Surrogate-model predictions

| Compound | Functional | Remark | Work of separation [J/m²] |
|---|---|---|---|
| hexagonal WC(10-11)/cubic Pd3Sn(110) stack | ML-predicted r2SCAN+rVV10 | - | 3.85 |
| Be(0001) on VC(001) (rock salt structure) | ML-predicted r2SCAN+rVV10 | this method has passed no lab check, and failed one on pairs that react | 2.6 |
| tetragonal Sn(101)/cubic Rb2Te(111) stack | ML-predicted r2SCAN+rVV10 | this method failed a lab check: work of separation | 0.33 |
| cubic Ac(111)/rhombohedral Ti8C5(0001) stack | ML-predicted r2SCAN+rVV10 | - | 2.99 |
| Pm-3m LaB6(111) on Fm-3m K2Te(111) | ML-predicted r2SCAN+rVV10 | this method failed a lab check: work of separation | 0.78 |
| tetragonal SrGa4(112)/tetragonal AgLaOS(102) stack | ML-predicted r2SCAN+rVV10 | this method failed a lab check: work of separation | 1.01 |
| Pm-3m SrMg(110) on Fm-3m TiN(100) | ML-predicted r2SCAN+rVV10 | - | 1.24 |
| cubic Fe3Si(111)/trigonal TiSe2(0001) stack | ML-predicted r2SCAN+rVV10 | - | 1.61 |
| tetragonal Zr2Ni(110)/cubic HoMg(100) stack | ML-predicted r2SCAN+rVV10 | - | 2.8 |
| cubic YSb(100)/hexagonal Dy(10-10) stack | ML-predicted r2SCAN+rVV10 | - | 1.5 |
| cubic La(111)/cubic NaF(100) stack | ML-predicted r2SCAN+rVV10 | this method failed a lab check: work of separation | 0.53 |
| P6/mmm CoSn(0001) on R3m RbIO3(11-20) | ML-predicted r2SCAN+rVV10 | this method failed a lab check: work of separation | 0.82 |
| cubic TbZn(110)/trigonal SiO2(10-11) stack | ML-predicted r2SCAN+rVV10 | this method failed a lab check: work of separation | 2.82 |
| orthorhombic FeAl3Si2(100)/tetragonal TiSb2(110) stack | ML-predicted r2SCAN+rVV10 | - | 2.18 |
| trigonal SnS2(0001)/tetragonal CaHBr(001) stack | ML-predicted r2SCAN+rVV10 | - | 0.22 |
| P-6m2 LiPd(10-11) on P6/mmm LaGa2(0001) | ML-predicted r2SCAN+rVV10 | - | 2.44 |
| Ca(001) on a NiSi(011) (MnP structure) substrate | ML-predicted r2SCAN+rVV10 | this method has passed no lab check, and failed one on pairs that react | 2.36 |
| cubic NdCd(100)/cubic HfMo2(100) stack | ML-predicted r2SCAN+rVV10 | - | 3.69 |
| cubic PtAs2(100)/orthorhombic ThS2(100) stack | ML-predicted r2SCAN+rVV10 | - | 0.85 |
| Fm-3m Ir(100) on P63mc GaN(11-20) | ML-predicted r2SCAN+rVV10 | this method failed a lab check: work of separation | 3.22 |
| Pmmn TaNi3(001) on P-31m Li2ZrF6(10-11) | ML-predicted r2SCAN+rVV10 | this method failed a lab check: work of separation | 0.38 |
| Pt(001) on a CdF2(110) (fluorite structure) substrate | ML-predicted r2SCAN+rVV10 | this method failed a lab check: a work of adhesion's change between two substrates | 1.07 |
| orthorhombic Zn2SnO4(010) [spinel (110)]/rhombohedral GaGeTe(0001) stack | ML-predicted r2SCAN+rVV10 | - | 0.44 |
| trigonal Ti2O(10-10)/trigonal MgCl2(0001) stack | ML-predicted r2SCAN+rVV10 | this method failed a lab check: work of separation | 0.39 |
| cubic Pd16S7(110)/orthorhombic TiSi(110) stack | ML-predicted r2SCAN+rVV10 | - | 3.33 |
| InSe(0001) (P63/mmc)/rhombohedral LaAlO3(0001) stack | ML-predicted r2SCAN+rVV10 | - | 0.28 |
| tetragonal Mo2B(101)/hexagonal Ti(10-10) stack | ML-predicted r2SCAN+rVV10 | - | 5.27 |
| tetragonal In(110)/cubic HoRh(110) stack | ML-predicted r2SCAN+rVV10 | - | 2.08 |
| monoclinic ZrTe3(10-1)/cubic Rb3AuO(110) stack | ML-predicted r2SCAN+rVV10 | this method failed a lab check: work of separation | 0.7 |
| P63/mmc PtSn(10-10) on Fm-3m Co2MnSn(111) | ML-predicted r2SCAN+rVV10 | - | 2.91 |
| orthorhombic SrNbO3(010)/rhombohedral NaTmS2(10-14) stack | ML-predicted r2SCAN+rVV10 | this method failed a lab check: work of separation | 1.9 |
| cubic PdSb2(100)/monoclinic Pt5Se4(001) stack | ML-predicted r2SCAN+rVV10 | - | 0.96 |